A fitted model's guesses for known or invented materials (not calculations).

CuS3O9 (space group Cc); ML-r2SCAN and HSE06; ε_s: 5.38
barium strontium beryllium antimonide (BaSrBeSb₂) (space group Cmc2₁); ML-r2SCAN and r2SCAN+rVV10; ε_s: 16.5